GaS₂ [P1, #1] by ML-r2SCAN and r2SCAN+rVV10 → static dielectric constant 9.0
Ba₃Gd₂O₅Br₂ [C2/c, #15], interchange of one Gd atom and one Ba atom, charge: 0 by ML-r2SCAN meta-GGA → energy cost of swapping two nearby atoms 1.01 eV
monolayer ZrS3 on graphite by ML-r2SCAN+rVV10 with HSE06 band edges (remark: this method failed a lab check) → electron Schottky barrier 0.16 eV
Ba₂CoCe₂O₇ [P-42₁m, #113], (101) slab by ML-r2SCAN meta-GGA → γ_surf 0.81 J/m^2
Na₃SbSe₄ [I-43m, #217], (110) slab by ML-r2SCAN meta-GGA → γ_surf 0.27 J/m^2
CsLiTa2W6O24 [P-3m1], (10-10) surface by ML-RPBE → ΔE_H (RPBE) -0.29 eV
In₁₀Ga₂Ge₁₃ [I4₁/amd, #141], (111) slab by ML-r2SCAN meta-GGA → E_vac − EF 4.34 eV
β-(AlₓGa₁₋ₓ)₂O₃ (x = 0.25)/β-AlₓIn₁₋ₓGaO₃ (x = 0.75) interface, pseudomorphic on β-Al₁.₅Ga₀.₅O₃(−201) by an ML model of a dielectric-dependent hybrid with spin–orbit coupling (remark: this method failed a lab check) → conduction band offset of β-Al₀.₇₅In₀.₂₅GaO₃ with respect to β-Al₀.₅Ga₁.₅O₃ 0.10 eV
BaHAlMo₄·H₂Mo [Pbca, #61] by ML-r2SCAN meta-GGA → predicted bandgap 0.00 eV
hafnium oxide with a SiTi overlayer by ML-r2SCAN meta-GGA (remark: a learned potential made the glass; this method failed a lab check) → EWF 3.72 eV
monolayer ZrS2 on VSe2 by ML-r2SCAN+rVV10 → work per unit area to rigidly separate the interface 0.26 J/m^2
Na₂NpS₃ [C2/m, #12] by ML-r2SCAN+rVV10 → hole eff. mass 12.1 m_0
a-S₈₅Se₁₃Ge₂ by ML-r2SCAN+D3 (remark: a learned potential made the glass) → formation energy per atom 0.02 eV atom⁻¹
Mn₃Se₂S [P-3m1, #164] by ML-r2SCAN+rVV10 → bulk modulus B0 75 GPa
a-Al₂O₃-ZrO₂ (29.1 mol% ZrO₂, balance Al₂O₃) by ML-r2SCAN+rVV10 (remark: a learned potential made the glass) → Young's modulus E 155 GPa
Cu₃Sb [Pm-3m, #221], (100) slab by ML-r2SCAN meta-GGA → E_vac − EF 4.56 eV